# Learned estimates of DFT results for known or invented materials (not simulated directly)

hexagonal InN(11-20)/monoclinic Ta<sub>2</sub>O<sub>5</sub>(100) junction by ML-r²SCAN+rVV10 with HSE06 band edges => hole barrier from InN into Ta<sub>2</sub>O<sub>5</sub> 1.62 eV
rhombohedral NaYS<sub>2</sub>(10-14)/rhombohedral RbDyO<sub>2</sub>(10-14) junction by ML-r²SCAN+rVV10 with HSE06 band edges (remark: 4f levels left out) => hole barrier from NaYS<sub>2</sub> into RbDyO<sub>2</sub> 0.90 eV
ferroelectric orthorhombic ZrO<sub>2</sub>(110)/tetragonal CuInS<sub>2</sub>(101) junction, fit 2 by ML-r²SCAN+rVV10 with HSE06 band edges => hole barrier from ZrO<sub>2</sub> into CuInS<sub>2</sub> -2.72 eV
cubic Rb<sub>2</sub>SnCl<sub>6</sub>(110)/cubic RbI(100) junction by ML-r²SCAN+rVV10 with HSE06 band edges => hole barrier from Rb<sub>2</sub>SnCl<sub>6</sub> into RbI -2.09 eV
R3m InSe(0001) on Fm-3m BaF2(111), fit 2 by ML-r²SCAN+rVV10 with HSE06 band edges => hole barrier from InSe into BaF<sub>2</sub> 3.38 eV
tetragonal LaCuOSe(101)/cubic Si(111) junction, fit 2 by ML-r²SCAN+rVV10 with HSE06 band edges => hole barrier from LaCuOSe into Si -0.50 eV
SnSe(111) [Cmcm]/hexagonal CdSe(10-10) junction by ML-r²SCAN+rVV10 with HSE06 band edges => hole barrier from SnSe into CdSe 1.20 eV
cubic KCl(100)/ferroelectric orthorhombic HfO<sub>2</sub>(110) junction by ML-r²SCAN+rVV10 with HSE06 band edges => hole barrier from KCl into HfO<sub>2</sub> -0.86 eV
P2/c InTaO4(110) on Pnma Sb2Se3(101) by ML-r²SCAN+rVV10 with HSE06 band edges => hole barrier from InTaO<sub>4</sub> into Sb<sub>2</sub>Se<sub>3</sub> -2.47 eV
anti-PbCl2-type Cs<sub>2</sub>S(101)/rhombohedral Bi<sub>4</sub>Te<sub>3</sub>(10-14) junction by ML-r²SCAN+rVV10 with HSE06 band edges => hole barrier from Cs<sub>2</sub>S into Bi<sub>4</sub>Te<sub>3</sub> -0.90 eV
orthorhombic InGaN<sub>2</sub>(100) [wurtzite (11-20)]/orthorhombic Cs<sub>2</sub>P<sub>3</sub>(111) junction by ML-r²SCAN+rVV10 with HSE06 band edges => hole barrier from InGaN<sub>2</sub> into Cs<sub>2</sub>P<sub>3</sub> -1.06 eV
hexagonal Si<sub>3</sub>N<sub>4</sub>(10-10)/cubic GaSb(111)A junction by ML-r²SCAN+rVV10 with HSE06 band edges => hole barrier from Si<sub>3</sub>N<sub>4</sub> into GaSb -2.17 eV
pyroxene-type BiGaO<sub>3</sub>(001)/rhombohedral ZnSnF<sub>6</sub>(01-12) junction by ML-r²SCAN+rVV10 with HSE06 band edges => hole barrier from BiGaO<sub>3</sub> into ZnSnF<sub>6</sub> 3.17 eV
cubic Xe(110)/tetragonal Ba<sub>3</sub>SiO<sub>5</sub>(001) junction by ML-r²SCAN+rVV10 with HSE06 band edges => hole barrier from Xe into Ba<sub>3</sub>SiO<sub>5</sub> -4.47 eV
cubic SrO(100)/cubic PbTiO<sub>3</sub>(100) junction by ML-r²SCAN+rVV10 with HSE06 band edges => hole barrier from SrO into PbTiO<sub>3</sub> -0.67 eV
B1 NaI(100)/zinc-blende ZnTe(110) junction by ML-r²SCAN+rVV10 with HSE06 band edges => hole barrier from NaI into ZnTe -1.32 eV
rhombohedral Al<sub>2</sub>O<sub>3</sub>(0001)/tetragonal Pb<sub>2</sub>ZrTiO<sub>6</sub>(100) [perovskite (110)] junction, fit 2 by ML-r²SCAN+rVV10 with HSE06 band edges => hole barrier from Al<sub>2</sub>O<sub>3</sub> into Pb<sub>2</sub>ZrTiO<sub>6</sub> -1.20 eV
P-3m1 SrMg2Bi2(10-11) on I41/amd YPO4(100) by ML-r²SCAN+rVV10 with HSE06 band edges => hole barrier from SrMg<sub>2</sub>Bi<sub>2</sub> into YPO<sub>4</sub> 5.43 eV
tetragonal CsN<sub>3</sub>(112)/tetragonal BiOF(001) junction by ML-r²SCAN+rVV10 with HSE06 band edges => hole barrier from CsN<sub>3</sub> into BiOF 1.20 eV
rhombohedral Sb<sub>2</sub>Te<sub>3</sub>(0001)/cubic InP(110) junction by ML-r²SCAN+rVV10 with HSE06 band edges => hole barrier from Sb<sub>2</sub>Te<sub>3</sub> into InP 0.42 eV
antifluorite Li<sub>2</sub>O(111)/cubic InP(110) junction by ML-r²SCAN+rVV10 with HSE06 band edges => hole barrier from Li<sub>2</sub>O into InP -0.99 eV
monoclinic GaTe(20-1)/orthorhombic La<sub>2</sub>TiO<sub>5</sub>(100) junction by ML-r²SCAN+rVV10 with HSE06 band edges => hole barrier from GaTe into La<sub>2</sub>TiO<sub>5</sub> 1.43 eV
cubic SrF<sub>2</sub>(110)/β-PbF<sub>2</sub>(110) junction by ML-r²SCAN+rVV10 with HSE06 band edges => hole barrier from SrF<sub>2</sub> into PbF<sub>2</sub> -2.17 eV
Pa-3 PtP2(100) on F-43m BeS(111)B by ML-r²SCAN+rVV10 with HSE06 band edges => hole barrier from PtP<sub>2</sub> into BeS 1.40 eV
R3m BaTiO3(11-20) on Fm-3m CaF2(111) by ML-r²SCAN+rVV10 with HSE06 band edges => hole barrier from BaTiO<sub>3</sub> into CaF<sub>2</sub> 2.78 eV
I4/mmm Ba4Sb2O(101) on P21/c TaON(100) by ML-r²SCAN+rVV10 with HSE06 band edges => hole barrier from Ba<sub>4</sub>Sb<sub>2</sub>O into TaON 2.62 eV
tetragonal Rb<sub>2</sub>CaH<sub>4</sub>(001)/trigonal SiO<sub>2</sub>(01-11) junction by ML-r²SCAN+rVV10 with HSE06 band edges => hole barrier from Rb<sub>2</sub>CaH<sub>4</sub> into SiO<sub>2</sub> 3.11 eV
palmierite-type Sr<sub>3</sub>V<sub>2</sub>O<sub>8</sub>(0001)/hexagonal MoTe<sub>2</sub>(0001) junction, fit 2 by ML-r²SCAN+rVV10 with HSE06 band edges => hole barrier from Sr<sub>3</sub>V<sub>2</sub>O<sub>8</sub> into MoTe<sub>2</sub> -0.75 eV
cubic KBr(100)/hexagonal YCuO<sub>2</sub>(11-20) junction by ML-r²SCAN+rVV10 with HSE06 band edges => hole barrier from KBr into YCuO<sub>2</sub> -1.75 eV
cubic BaO(100)/trigonal CaMg<sub>2</sub>N<sub>2</sub>(10-11) junction, fit 2 by ML-r²SCAN+rVV10 with HSE06 band edges => hole barrier from BaO into CaMg<sub>2</sub>N<sub>2</sub> -1.46 eV
orthorhombic BaCl<sub>2</sub>(001)/rhombohedral Al<sub>2</sub>O<sub>3</sub>(0001) junction by ML-r²SCAN+rVV10 with HSE06 band edges => hole barrier from BaCl<sub>2</sub> into Al<sub>2</sub>O<sub>3</sub> 0.33 eV
rhombohedral Al<sub>2</sub>O<sub>3</sub>(0001)/orthorhombic antiperovskite Sr<sub>3</sub>SiO(010) junction by ML-r²SCAN+rVV10 with HSE06 band edges => hole barrier from Al<sub>2</sub>O<sub>3</sub> into Sr<sub>3</sub>SiO -5.54 eV